1. Ag8GeBi2 (C2/m): ML-r²SCAN spectral reflectance R(λ) at 450 nm 63 %
2. Na2CuSnSe3S (Cm): ML-r²SCAN+rVV10 spectral reflectance R(λ) at 450 nm 20 %
3. CoCuRhIr (Pmmm): ML-r²SCAN spectral reflectance R(λ) at 450 nm 67 %
4. Ir12CuIn3 (P4/mmm): ML-r²SCAN spectral reflectance R(λ) at 450 nm 63 %
5. RhPdSb (P4/nmm): ML-r²SCAN spectral reflectance R(λ) at 450 nm 49 %
6. Ti14GeTe5S2 (C2/m): ML-r²SCAN+rVV10 spectral reflectance R(λ) at 450 nm 47 %
7. Sc3Ni2Ag3 (P-62m): ML-r²SCAN spectral reflectance R(λ) at 450 nm 50 %
8. InZr2S4 (P2/m): ML-r²SCAN+rVV10 spectral reflectance R(λ) at 450 nm 31 %
9. Nd8Si3Te4S (R-3m): ML-r²SCAN+rVV10 spectral reflectance R(λ) at 450 nm 32 %
10. ScZrRhCu (F-43m): ML-r²SCAN spectral reflectance R(λ) at 450 nm 34 %
11. Ca6SiAg6Sn (R-3c): ML-r²SCAN spectral reflectance R(λ) at 450 nm 54 %
12. Co2TeAl (P4/mmm): ML-r²SCAN spectral reflectance R(λ) at 450 nm 44 %
13. BaWO3 (Fm-3m): ML-r²SCAN spectral reflectance R(λ) at 450 nm 15 %
14. Y5AgRu2 (I4/mcm): ML-r²SCAN spectral reflectance R(λ) at 450 nm 55 %
15. SmAuCd (Pnma): ML-r²SCAN spectral reflectance R(λ) at 450 nm 51 %
16. RhBiPt6 (P4/mmm): ML-r²SCAN spectral reflectance R(λ) at 450 nm 64 %
17. Pt2AuZn6 (C2/m): ML-r²SCAN spectral reflectance R(λ) at 450 nm 57 %
18. Sr2Y4Al9As3 (C2/m): ML-r²SCAN spectral reflectance R(λ) at 450 nm 49 %
19. Sc4Zn3Rh4W9 (Cmcm): ML-r²SCAN spectral reflectance R(λ) at 450 nm 55 %
20. PtMn2Y2Se2 (C2/m): ML-r²SCAN+rVV10 spectral reflectance R(λ) at 450 nm 35 %
21. CaLaSi (Pnma): ML-r²SCAN spectral reflectance R(λ) at 450 nm 47 %
22. Ni2VSb (Cmcm): ML-r²SCAN spectral reflectance R(λ) at 450 nm 52 %
23. La3V4In4 (I-43m): ML-r²SCAN spectral reflectance R(λ) at 450 nm 53 %
24. Ba2Au3Al4Si (P-4m2): ML-r²SCAN spectral reflectance R(λ) at 450 nm 52 %
25. TiCu2Zn4 (Cmmm): ML-r²SCAN spectral reflectance R(λ) at 450 nm 57 %
26. BaPtAu2Sn (P-4m2): ML-r²SCAN spectral reflectance R(λ) at 450 nm 48 %
27. Y4AlS3 (I4/mmm): ML-r²SCAN spectral reflectance R(λ) at 450 nm 36 %
28. YCuAl2 (Cmcm): ML-r²SCAN spectral reflectance R(λ) at 450 nm 52 %
29. Sr3Pt4Ga4 (I-43m): ML-r²SCAN spectral reflectance R(λ) at 450 nm 40 %
30. Sr2ZnSi3Al4 (P-4m2): ML-r²SCAN spectral reflectance R(λ) at 450 nm 58 %
31. Ca2Ir3ZnZr4 (Cmcm): ML-r²SCAN spectral reflectance R(λ) at 450 nm 43 %
32. PrFe2In (Fm-3m): ML-r²SCAN spectral reflectance R(λ) at 450 nm 49 %